According to ML-DFT-r2SCAN, Li$_2$OHI in Pnma has a static dielectric constant κ of 4.90.
At the ML-DFT-r2SCAN level, PtNa$_2$C$_2$ in P-3m1 shows a static dielectric constant κ of 14.2.
According to ML-r2SCAN+U and HSE06, LaIn2CrO6 in R3 has a static dielectric constant κ of 16.3.
At the ML-DFT-PBEsol level, Tl7Sc9O24 in P-1 shows a static dielectric constant κ of 28.4.
According to ML-DFT-r2SCAN, MoO$_5$Te in Cc has a static dielectric constant κ of 20.8.
According to ML-DFT-r2SCAN, Mg$_7$Nb$_2$V$_{14}$Ge$_{23}$Ru$_3$Pt$_{21}$ in Imm2 has a static dielectric constant κ of 26.2.
According to ML-r2SCAN and r2SCAN+rVV10, Sb2TeSe2 in C2/m has a static dielectric constant κ of 75.
According to ML-DFT-r2SCAN, BaHf(AsO4)2 in P-3 has a static dielectric constant κ of 14.0.
According to ML-DFT-r2SCAN, Er$_2$O$_2$CN$_2$ in P-3m1 has a static dielectric constant κ of 10.7.
At the ML-r2SCAN+rVV10 level, W$_2$FeLi$_2$O$_8$ in P-1 shows a static dielectric constant κ of 14.7.
At the ML-DFT-r2SCAN level, CsAu(NH3) in Pnnm shows a static dielectric constant κ of 9.0.
At the ML-r2SCAN and r2SCAN+rVV10 level, TeN$_2$ in C2 shows a static dielectric constant κ of 12.2.
According to ML-DFT-r2SCAN, Li$_3$Sr$_3$BN$_4$ in Pm has a static dielectric constant κ of 14.6.
According to ML-PBEsol+U, Si$_7$Os$_3$C$_{14}$O$_{48}$ in P3 has a static dielectric constant κ of 5.60.
At the ML-DFT-r2SCAN level, Tb2O2(CN2) in P-3m1 shows a static dielectric constant κ of 10.7.
According to ML-r2SCAN+rVV10 and HSE06, VMg$_5$K$_6$S$_9$ in P1 has a static dielectric constant κ of 7.5.